# Estimates from a network trained on simulations for materials that may not exist (not first-principles results)

[ML-r2SCAN with HSE06 band edges] KNb3O8 (space group Cmcm), N on O's site, in the growth that favours it most (remark: further charges may be stable): formation energy ΔE_f with the Fermi level at the center of the bandgap = 2.62 eV
[ML-r2SCAN+rVV10 with HSE06 band edges] LiHgGaTe3 (space group Cm), V(Hg), in the growth regime where the defect forms most readily (remark: further charges may be stable): formation energy ΔE_f with the Fermi level at the center of the bandgap = 0.87 eV
[ML-r2SCAN+rVV10 with HSE06 band edges] Na3SmSb2 (space group Ia-3), Sm vacancy, in the growth that favours it most (remark: further charges may be stable): formation energy ΔE_f with the Fermi level at the center of the bandgap = 2.13 eV
[ML-r2SCAN with HSE06 band edges] SrAl8Cd3C2O20 (space group R-3), In on Cd's site, in the growth that favours it most (remark: further charges may be stable): formation energy ΔE_f with the Fermi level at the center of the bandgap = -0.15 eV